Estimates, from a fitted model

# ML-estimated Debye temperature θ_D [K]
K₈SiTe₆ | 142
Nd₃FeAlSe₇ | 229
Y₄NiIr₃ | 224
Tl(RhSe)₂ (I4/mmm) | 181
DyFe₁.₈₆Ta₁.₁₄ | 273
Cs₆DyFe₂Cl₁₃ | 163
VNbSbO₃ | 383
Rh₀.₄Mo₃.₆Ga₂₀Sb | 277
Cs₁₅AsC₃Br₂O₅ | 109
MnS₀.₅Te₁.₅ | 223
Pb₀.₈Sn₀.₂₆Se₀.₇₄Te₀.₂ | 178
Pr₃SbO₇ | 434
LaMgSi3 | 393
Y₄Ru₄Bi | 241
MgMn₂Sn₂ | 270
NaGdHf2 | 181
Ca8Si3 | 335
MnZnPd₂ | 260
MnCoSb₃ (Cmmm) | 257
YbGa₃ | 260
GeBi₃W | 151
Na4Nb3O7 | 554
Cd2SnIr2Se2S5 | 223
Hf₂Si₂PdN | 382
ErCoN₂ | 427
PtSiRuW | 289
NbPbSe₂ | 162
Fe₀.₂₈Co₀.₇₂Sb₂S₄ | 237
Cl₄Ga₂₀Te | 236
ZrAs1.26Sb0.14Se0.5 | 345
SrAg₂SnSe₄ | 164
Sr₂MgTeO₆ | 507